InBaLiTe2 [R3m, no. 160] by ML-r2SCAN -> electron effective mass m* 0.50 m_0
RbAlO2 [I-42d], (101) surface, from the bulk band edges by ML-HSE06 -> IP 5.53 eV
In2Ca3O6 [Pbam, no. 55] by ML-r2SCAN -> bulk modulus B 118 GPa
Os(0001)/ML ZrS3 junction by ML-r2SCAN+rVV10 with HSE06 band edges (remark: this method failed a lab check) -> φ_Bn 0.14 eV
LaKTe2 [R-3m, no. 166] by ML-r2SCAN+rVV10 (remark: without LO-TO splitting) -> highest Γ-point phonon frequency 145 cm^-1
amorphous N59Ti41 oxide by ML-r2SCAN with HSE06's shift (remark: a learned potential made the glass; this method failed a lab check) -> predicted band gap energy by the Tauc method 3.89 eV
ScCuSrTe2Se [Cmcm, no. 63] by ML-r2SCAN+rVV10 -> effective mass of a hole (m*_h) 0.44 m_0
TlV6Ni4O19 [P-1] by ML-HSE06 -> optical dielectric constant 4.58
amorphous As27Zr7Se30S36 by ML-r2SCAN+rVV10 (remark: a learned potential made the glass) -> formation energy E_f -0.19 eV atom⁻¹
amorphous Fe43Zr35C22 oxide by ML-r2SCAN (remark: a learned potential made the glass) -> total dielectric constant (electronic + ionic) 15.8
film of Cr(110) on MgCO3(10−14) by ML-r2SCAN+rVV10 (remark: this method failed a lab check) -> ideal work of separation 0.80 J/m^2
Ca2Ba3BN2F7 [R3, no. 146], N on the B site (N_B) by ML-r2SCAN with HSE06 band edges (remark: further charges may be stable) -> (0/-) CTL above the VBM 2.72 eV
Al [P63/mmc, no. 194], Ir as a dilute alloying solute by ML-r2SCAN -> enthalpy of dissolution of the solute from its elemental form -2.19 eV
amorphous Nb2Zr2O9 on Si by ML-r2SCAN with hybrid band edges (remark: a learned potential made the glass; this method failed a lab check) -> conduction band offset ΔE_c (positive if lower in the semiconductor) 0.41 eV
TlAgTe(100) on top of AlAs(110) by ML-r2SCAN+rVV10 with HSE06 band edges -> valence band offset ΔE_v (positive if lower in the substrate) 0.62 eV
film of Bi(0001) on BeAl2O4(100) by ML-r2SCAN+rVV10 with HSE06 band edges -> φ_Bn 5.26 eV